# Learned estimates of DFT results for materials that may not exist (not first-principles results)

Rh2Bi [I4/mmm] / ML-r²SCAN / maximum phonon frequency 198 cm⁻¹
MgHf6N8 [Cm] / ML-PBEsol / magnetic moment 0.000 μ_B/atom
Sr2Ti2C5 [Pmm2] / ML-r²SCAN / density of states at the Fermi energy 0.267 per eV per atom
Tl2Pt3Sb2O12 [C2/m] / ML-r2SCAN+rVV10 / maximum phonon frequency 738 cm⁻¹
NaLiTa2S4 [P-3m1] / ML-r²SCAN / binding energy of the electron polaron 15 meV
Rb4CoSbH12 [P4/mmm] / ML-r2SCAN+rVV10 / atomization energy per atom with SOC 2.38 eV per atom
Mg9Nb2In3As5O9 [P1] / ML-r2SCAN+rVV10 / stiffness coefficient c13 49 GPa
CuH5C5O5F3 [P2/m] / ML-r2SCAN+rVV10 / paramagnetic Curie–Weiss temperature -4 K
R-3m KDyS2(10-11) on R-3c Al2O3(01-12) / ML-r2SCAN+rVV10 / interfacial dipole -1.16 eV
Sc4SeS3 [P6_3/mmc] / ML-r²SCAN / resistivity × MFP along the best axis 19.9 ×10⁻¹⁶ Ω m²
Sr4LaNi2H12Pd4 [Fm-3m] / ML-r²SCAN / elastic modulus (E) 92 GPa
Nb3SiGe2Se7O3 [P3m1] / ML-r2SCAN+rVV10 / avg. Im ε_inter for λ from 800 to 2500 nm 2.2
K2Ca3Cl8 [Cm] / ML-r2SCAN with spin–orbit coupling / r²SCAN bandgap including SOC 6.01 eV
Ag2Zn3O4 [R-3m] / ML-r²SCAN / averaged LO-phonon energy E_LO 54.5 meV
C4H8Br4O2Te [Cmcm] / ML-r²SCAN / r2SCAN band gap without spin-orbit coupling 2.33 eV
Ni4Sb3Br [P-6m2] / ML-r²SCAN / interband imaginary permittivity ε″ at 1.5 eV 20.2